Si0.63Y0.31Al0.06O1.253N0.374 glass
functional: ML-DFT (r2SCAN)
remark: a learned potential made the glass
formation energy: -2.73 eV/atom

dicobalt boride (101) contact to zinc orthostannate (001) [spinel (100)]
functional: ML-r²SCAN+rVV10 with HSE06 band edges
remark: this method failed a lab check
electron barrier: 0.33 eV

YCu2/silicon(100) Schottky contact, with segregated Al
functional: ML-DFT (r2SCAN)
interface energy: -0.21 J/m²

Ge3 Pt1 Tm4 (Pmm2, no. 25)
functional: ML-DFT (r2SCAN)
energy of formation: -1.06 eV per atom

hafnium oxide (010) [Pbca] covered by dititanium oxide (0001), fit 2
functional: ML-r²SCAN+rVV10
remark: this method failed a lab check
work of separation: 3.39 J/m²

Na2 O16 S5 (Pnnm, no. 58)
functional: ML-DFT (r2SCAN)
mean electron mass: 0.71 electron masses

HfMg electrode on a-HfO2
functional: ML-DFT (r2SCAN)
remark: a learned potential made the glass
unrelaxed work of separation: 2.36 J/m²

Ti (Im-3m), dilute Mg solute
functional: ML-DFT (r2SCAN)
heat of solution from its element: 0.58 eV

CuAuSiP3 (Cm)
functional: ML-DFT (r2SCAN)
mean linear thermal expansion at 300 K: 7.2 ppm/K

largely disordered MgSr electrode on a-Al2O3, with 7 interfacial O atoms per nm²
functional: ML-DFT (r2SCAN)
remark: a learned potential made the glass; this method failed a lab check
effective work function: 3.11 eV

F11 Li3 P2 Se1 (P21/c, no. 14)
functional: ML-r²SCAN and HSE06
static permittivity: 4.89

LiKHfF6 (P-31c)
functional: ML-DFT (r2SCAN)
predicted band gap: 7.71 eV

Ba1 Br1 Cl2 Rb1 (P4/mmm, no. 123)
functional: ML-r²SCAN+rVV10
mean electron mass: 0.45 electron masses

B1 Cr1 Mo2 O6 (Pnma, no. 62), v_Cr migration, ion charge: 3, path: the easiest
functional: ML-r²SCAN on a learned potential's paths
migration barrier: 2.79 eV

Ga1 P2 Y1 (P-4m2, no. 115), P-on-Y antisite defect (PY)
functional: ML-hybrid DFT (HSE06)
remark: further charges may be stable
transition level above valence band (0/-1): 1.07 eV

iron(110)/Li-terminated lithium aluminate (101) (γ-LiAlO2 type) interface
functional: ML-r²SCAN+rVV10 with HSE06 band edges
electron barrier: 2.19 eV